Machine-learning estimates for real and hypothetical materials (not calculations):

With ML-hybrid DFT (HSE06), we obtain for Sn-site Hf in Rb₂HgSnSe₄ (space group I-42m) (remark: further charges may be stable) a transition level above valence band (0/-1) of 2.47 eV.

Calculations on S-site P in ordered In₂FeTe₀.₇₅Se₃S₀.₂₅ (space group P6₃/mmc) with ML-r2SCAN+rVV10 with HSE06 band edges (remark: further charges may be stable) yield a transition level above valence band (0/-1) of 0.48 eV.

Calculations on Nb on W's site in BaWO4 (space group I41/a) with ML-r2SCAN with HSE06 band edges (remark: further charges may be stable) yield a transition level above valence band (0/-1) of 1.78 eV.

Calculations on a vacancy on the Sb sublattice in ordered Mg₃Sb₀.₅As₁.₅ (space group Ia-3) with ML-hybrid DFT (HSE06) (remark: further charges may be stable) yield a transition level above valence band (0/-1) of 1.65 eV.

Calculations on Ga-site Mg in ordered Ga₀.₁₂₅Al₀.₈₇₅N (space group Cm) with ML-r2SCAN with HSE06 band edges (remark: further charges may be stable) yield a transition level above valence band (0/-1) of 0.99 eV.

With ML-hybrid DFT (HSE06), we obtain for Co on Mg's site in Mg2SnS4 (space group Cmmm) (remark: further charges may be stable) a transition level above valence band (0/-1) of 2.20 eV.

Calculations on O-site N in PdSe₂O₅ (space group C2/c) with ML-DD-RSH-CAM (remark: further charges may be stable) yield a transition level above valence band (0/-1) of 2.73 eV.

With ML-hybrid DFT (HSE06), we obtain for Ga-site Mg in gallium(III) sulfide (Ga₂S₃) (space group Imm2) (remark: further charges may be stable) a transition level above valence band (0/-1) of 0.61 eV.

With ML-r2SCAN with HSE06 band edges, we obtain for Sb-site Sn in IrSb₂ (space group P2₁/c) (remark: further charges may be stable) a transition level above valence band (0/-1) of 0.00 eV.

Calculations on K on Ba's site in BaMg3TiN4 (space group Cm) with ML-DD-RSH-CAM (remark: further charges may be stable) yield a transition level above valence band (0/-1) of 0.85 eV.

With ML-r2SCAN with HSE06 band edges, we obtain for a Cu-on-Hg antisite defect in CuHg₂AlS₄ (space group I-4) (remark: further charges may be stable) a transition level above valence band (0/-1) of 0.39 eV.

With ML-hybrid DFT (HSE06), we obtain for Si-site Al in osmium sesquisilicide (Os₂Si₃) (space group Pbcn) (remark: further charges may be stable) a transition level above valence band (0/-1) of 0.00 eV.

With ML-hybrid DFT (HSE06), we obtain for a Ge-on-Tl antisite defect in TlInGeCl₆ (space group P2₁) (remark: further charges may be stable) a transition level above valence band (0/-1) of 2.60 eV.

Calculations on Sc-site Mg in ScVO₂(SeO₃)₂ (space group P2₁/c) with ML-DD-RSH-CAM (remark: further charges may be stable) yield a transition level above valence band (0/-1) of 1.62 eV.

Calculations on Mg on Al's site in AlAs (space group F-43m) with ML-DD-RSH-CAM (remark: further charges may be stable) yield a transition level above valence band (0/-1) of 0.17 eV.

With ML-r2SCAN with HSE06 band edges, we obtain for Ba vacancy in BaCuYS3 (space group Cmcm) (remark: further charges may be stable) a transition level above valence band (0/-1) of 0.09 eV.

Calculations on interstitial N in Sn(CN2)2 (space group Pbcn) with ML-r2SCAN with HSE06 band edges (remark: further charges may be stable) yield a transition level above valence band (0/-1) of 1.86 eV.

Calculations on a Cu-on-La antisite defect in La₃Cu₃Sb₄ (space group I-43d) with ML-hybrid DFT (HSE06) (remark: further charges may be stable) yield a transition level above valence band (0/-1) of 0.00 eV.

With ML-DD-RSH-CAM, we obtain for Si-site vanadium in ordered Ge₀.₅Si₀.₅ (space group Pmma) (remark: further charges may be stable) a transition level above valence band (0/-1) of 0.48 eV.

Calculations on Mg on Zn's site in Zn2MoO4(TeO3) (space group P21) with ML-hybrid DFT (HSE06) (remark: further charges may be stable) yield a transition level above valence band (0/-1) of 4.48 eV.

Calculations on Zn vacancy in ZnBeSi2N4 (space group I-4) with ML-hybrid DFT (HSE06) (remark: further charges may be stable) yield a transition level above valence band (0/-1) of 1.35 eV.

With ML-hybrid DFT (HSE06), we obtain for Cs-site Sr in CsRbHf₆O₁₃ (space group Cm) (remark: further charges may be stable) a transition level above valence band (0/-1) of 5.54 eV.

With ML-hybrid DFT (HSE06), we obtain for a P-on-Ga antisite defect in ordered In₀.₅Ga₀.₅P (space group I-42d) (remark: further charges may be stable) a transition level above valence band (0/-1) of 1.85 eV.

With ML-hybrid DFT (HSE06), we obtain for O vacancy in LaOF (space group P4/nmm) (remark: further charges may be stable) a transition level above valence band (0/-1) of 5.67 eV.

Calculations on interstitial F in RaTaF7 (space group Pa-3) with ML-r2SCAN with HSE06 band edges (remark: further charges may be stable) yield a transition level above valence band (0/-1) of 2.64 eV.

Calculations on a H interstitial defect in GdBi₂O₄I (space group P4/mmm) with ML-DD-RSH-CAM (remark: further charges may be stable) yield a transition level above valence band (0/-1) of 2.78 eV.

Calculations on a S-on-In antisite defect in indium sulfide (In₂S₃) (space group Cc) with ML-DD-RSH-CAM (remark: further charges may be stable) yield a transition level above valence band (0/-1) of 1.14 eV.

Calculations on Y-site Sn in yttrium carbonate (Y₂(CO₃)₃) (space group I2₁3) with ML-hybrid DFT (HSE06) (remark: further charges may be stable) yield a transition level above valence band (0/-1) of 3.42 eV.

With ML-hybrid DFT (HSE06), we obtain for As on S's site in ZnS (space group F-43m) (remark: further charges may be stable) a transition level above valence band (0/-1) of 1.18 eV.

With ML-r2SCAN+rVV10 with HSE06 band edges, we obtain for Sc-site Mg in ScGeTe₃ (space group R-3) (remark: further charges may be stable) a transition level above valence band (0/-1) of 0.06 eV.

With ML-hybrid DFT (HSE06), we obtain for a vacancy on the N sublattice in magnesium germanium nitride (MgGeN₂) (space group Pna2₁) (remark: further charges may be stable) a transition level above valence band (0/-1) of 3.32 eV.

With ML-DD-RSH-CAM, we obtain for Si-site Al in ordered SiSe₀.₅S₁.₅ (space group Cm) (remark: further charges may be stable) a transition level above valence band (0/-1) of 1.30 eV.